Learned estimates of DFT results (not simulated directly)

[ML-r²SCAN] Al3Au on Al2O3 (remark: a learned potential made the glass): unrelaxed work of separation = 1.76 J m⁻²
[ML-r2SCAN+rVV10] Ba6ZnB2Se3O7 in P4mm: hole eff. mass = 1.06 m0
[ML-r2SCAN with HSE06 band edges] Ba3Al4O9 in P-1, substitutional C on the Al site (remark: further charges may be stable): transition level ε(+/0) measured from the VBM = 4.22 eV
[ML-HSE06] Ag4IF2Cl in I-42m: predicted VBM–CBM gap = 1.85 eV
[ML-r2SCAN+rVV10 with HSE06 band edges] R-3c AlF3(10-14) on I41/a SrWO4(001): VBO (film relative to the substrate) = -2.72 eV
[ML-r²SCAN] Y6AgIn in I4/mmm, (100) facet: work function φ = 3.25 eV
[ML-r2SCAN+rVV10] melt-quenched amorphous 74.7HfO2–20ZrO2–5.3La2O3 (mol%) (remark: a learned potential made the glass): ΔE_form = -3.74 eV/atom
[an ML model of a dielectric-dependent hybrid+SOC] Pb0.5Sr0.5SnO3/AgNbO3 heterostructure on AgNbO3(001) (remark: this method failed a lab check): CBO (second layer relative to the first layer) = -1.07 eV
[ML-r2SCAN+rVV10] orthorhombic BiVO4(010) grown on half-Heusler LiAlSi(110) (remark: this method failed a lab check): work of separation (WoS) = 1.19 J m⁻²
[ML-r²SCAN] Ag2AlSnS4 in C2/m: K0 = 69 GPa
[ML-r²SCAN] Nb2SiC3 in P4/nbm: predicted VBM–CBM gap = 0.00 eV
[ML-r2SCAN+rVV10] two-layer MgPTe3 (remark: this method failed a lab check): reversible work of separation per unit interface area = 0.247 J m⁻²
[ML-r2SCAN+rVV10] amorphous Hf92Ag8 oxide (remark: a learned potential made the glass): ΔE_form = -3.60 eV/atom
[ML-r²SCAN] Nb, P at infinite dilution: ΔH_sol (elemental solute reference) = -1.41 eV
[an ML model of a learned potential] melt-quenched amorphous 82.4SiO2–17.6Sc2O3 (mol%): dens. = 2.56 g cm⁻³
[ML-r²SCAN] Fe2Co7Zn2B8 in I-4m2, (102) facet: surface formation energy = 2.23 J m⁻²
[ML-r2SCAN+rVV10] SrPb2Se3 in Immm: shear modulus of elasticity = 27.8 GPa
[ML-r²SCAN] HfGdO in P2_1/c: Drude plasma frequency calculated with r2SCAN = 1.90 eV
[ML-r²SCAN] MgTcRuB2 in Pmc2_1, (011) facet: work function φ = 3.98 eV
[ML-RPBE] ZrNbGa in P4/nmm, (001) facet: RPBE adsorption energy of H = -0.43 eV
[ML-r2SCAN+rVV10] melt-quenched amorphous Si0.6Ca0.35Bi0.05O0.746N0.586 (remark: a learned potential made the glass): modulus of elasticity in tension = 106 GPa
[ML-r2SCAN+U] CaSnMn4O12 in C2/c: predicted VBM–CBM gap = 1.08 eV
[ML-r2SCAN+rVV10] Na3LiLa4Te8 in P3: shear modulus of elasticity = 18.2 GPa
[ML-r²SCAN] Ti12Nb35VGa28 in Fmm2: K0 = 160 GPa
[an ML model of a learned potential] melt-quenched amorphous As23Ge9Se41S27: dens. = 3.58 g cm⁻³
[an ML model of the study of adsorption in HSE06 (starting from r2SCAN's structures)] InBiO3 in C2/m, (001) facet: DFT-HSE06 adsorption energy of atomic hydrogen = 0.51 eV
[ML-r²SCAN] Mg4IrZn in I4/mcm: predicted VBM–CBM gap = 0.00 eV
[ML-r²SCAN] Hf3Ti3In2 in Immm: shear modulus of elasticity = 52 GPa
[ML-r²SCAN] SrLaSi2Au2 in R-3m: αV/3 at room temperature = 11.9 ppm/°C
[ML-r2SCAN, quasi-harmonic to first order] V3Cr3C in Fd-3m: r2SCAN-calculated average linear thermal expansivity at room temperature = 5.7 ppm/°C
[ML-r2SCAN with hybrid band edges] GaErO3 deposited on GaN (remark: a learned potential made the glass; this method failed a lab check; 4f levels left out): conduction-band offset ΔEc (insulator minus the semiconductor) = 0.96 eV
[ML-r2SCAN+rVV10 with HSE06 band edges] Ni(001)/CuAlO2(01−12) interface: Ec − EF at the interface = 1.86 eV